Estimates for ideal, clean interfaces

Within surrogate r2SCAN+rVV10, dihafnium sulfide (10-12) on top of Ta2Ni(110) is found to have a W_sep of 4.2 J m⁻².

AgScO2(01-12) on top of RuIn3(001) was studied in surrogate r2SCAN+rVV10, where its W_sep equals 0.84 J m⁻².

Within surrogate r2SCAN+rVV10, Im-3m Cr(100) on P4mm PbTiO3(210) (remark: this method failed a lab check: work of separation) is found to have a W_sep of 2.53 J m⁻².

Within surrogate r2SCAN+rVV10, P63/mmc PdTe(0001) on Pnma PtSi(101) is found to have a W_sep of 2.55 J m⁻².

Zr2Se(010) on top of Li2CeP2(0001) was studied in surrogate r2SCAN+rVV10 (remark: this method failed a lab check: work of separation), where its W_sep equals 1.55 J m⁻².

Within surrogate r2SCAN+rVV10, SrCaSn(100) on top of terbium nitride (100) is found to have a W_sep of 0.82 J m⁻².

NbPd3(001) on top of Ba5Sb4(100) was studied in surrogate r2SCAN+rVV10 (remark: this method failed a lab check: work of separation), where its W_sep equals 2.27 J m⁻².

Pm-3m YPd3(100) on P6222 TaGe2(10-10) was studied in surrogate r2SCAN+rVV10, where its W_sep equals 3.26 J m⁻².

platinum manganese (101) on top of niobium monoboride (010) was studied in surrogate r2SCAN+rVV10, where its W_sep equals 4.01 J m⁻².

P-3m1 Sc2C(10-10) on P4/mmm FePt(101) was studied in surrogate r2SCAN+rVV10, where its W_sep equals 2.3 J m⁻².

zirconium digermanide (021) on top of ytterbium(100) was studied in surrogate r2SCAN+rVV10, where its W_sep equals 2.28 J m⁻².

KHoS2(10-14) on top of calcium metaborate (001) was studied in surrogate r2SCAN+rVV10, where its W_sep equals 0.49 J m⁻².